Properties predicted by machine learning for known or invented materials (not simulated directly):

ML-HSE06 with spin–orbit coupling gives the GaP–GaAs0.625P0.375 heterointerface (substrate: GaAs(001)) (remark: this method failed a lab check) a conduction band offset E_c(GaAs0.625P0.375) − E_c(GaP) of 0.20 eV. ML-r2SCAN+rVV10 predicts that Hf0.86Y0.14O0.867N0.709 glass (remark: a learned potential made the glass) has a volumetric mass density of 9.35 g cm⁻³. ML-DFT (r2SCAN) gives Sr3LaAl2Si4 [P4/mbm] a Drude plasma frequency of 2.46 eV. ML-HSE06 with spin–orbit coupling predicts that the ZnS0.25Te0.75–Zn0.5625Cd0.1875Mg0.25S0.4375Se0.125Te0.4375 heterointerface (substrate: CdS0.5625Se0.4375(001)) (remark: this method failed a lab check) has a conduction band offset E_c(Zn0.5625Cd0.1875Mg0.25S0.4375Se0.125Te0.4375) − E_c(ZnS0.25Te0.75) of -0.19 eV. ML-DFT (r2SCAN) gives amorphous Hf73O20Ba7 oxynitride with 38% N (remark: a learned potential made the glass) a zero-frequency dielectric constant of 21.3. ML-r2SCAN+U predicts that BeCs3O4 [P63] has a bulk elastic modulus of 24.5 GPa. ML-r2SCAN+rVV10 predicts that the As_Al + Al_As antisite pair in ordered AlAs0.5P0.5 [I-42d] (charge: 0) has a site-exchange energy for two neighboring atoms of 3.25 eV. ML-DFT (r2SCAN) gives Ba5Ca6Si8Bi6O38 [P1] a hole eff. mass of 7.8 mₑ. ML-hybrid DFT (HSE06) gives HfNiTeO6 [P-31c] a predicted bandgap of 4.30 eV. ML-r2SCAN+rVV10 with HSE06 band edges predicts that monolayer MoSe2 on Bi(01-12) (remark: this method failed a lab check) has an n-SBH of 0.55 eV. ML-HSE06 on a learned potential's paths predicts that Ca migration by the interstitial mechanism in CaF2 [I41/amd] (charge: 2, path: the easiest) has a migration energy ΔE_m of 1.05 eV. ML-r2SCAN+rVV10 with HSE06 band edges predicts that 1L SnSe on a Mo (111) electrode (remark: this method failed a lab check) has an n-SBH of 0.62 eV. ML-DFT (r2SCAN) predicts that the (2 4 -1) face of KHoC2O6 [C2/c] (from the bulk band edges) (remark: 4f levels left out) has an E_vac − E_VBM of 6.93 eV. ML-r2SCAN+rVV10 gives V (110) on MoSi2 (001) (remark: this method failed a lab check) an interfacial work of separation of 4.85 J m⁻². ML-r2SCAN+rVV10 gives Fm-3m TiN(100) on Fm-3m Ag(110) (remark: this method failed a lab check) an interfacial work of separation of 1.26 J m⁻². ML-DFT (r2SCAN) gives dilute-limit Zn incorporation in Pt [Fm-3m] a heat of solution ΔH_sol from the pure element of -1.56 eV. ML-r2SCAN+rVV10 predicts that the (1 1 0) face of C3H10N2O2 [P21] (from the bulk band edges) has an E_vac − E_VBM of 5.89 eV. ML-DFT (r2SCAN) gives BaClF [P4/nmm] a directionally averaged lattice thermal conductivity κ_l at 300 K for a monoisotopic composition (Peierls–Boltzmann equation, r2SCAN) of 2.87 W/m-K. ML-DFT (r2SCAN) predicts that amorphous Zr66Si20La14 (remark: a learned potential made the glass) has a volumetric mass density of 6.08 g cm⁻³. ML-DFT (r2SCAN) predicts that the neutral V_C defect in ReW7C8 [P-6m2] (in the carbon-rich limit) has an E_f of 2.47 eV. ML-DFT (r2SCAN) gives La3RhIr [P-4m2] a bulk elastic modulus of 57 GPa. ML-DFT (r2SCAN) predicts that ZnUSm2La2O10 [P1] has a hole eff. mass of 2.95 mₑ. ML-DFT (r2SCAN) predicts that the (0 1 0) face of ScMgNaSSe2 [Imm2] has an E_vac − E_VBM of 5.18 eV. ML-r2SCAN+rVV10 with HSE06 band edges gives tetragonal Cu2ZnSnSe4 (100) covered by monoclinic ZrS3 (001) a valence band offset E_v(ZrS3) − E_v(Cu2ZnSnSe4) of -0.59 eV.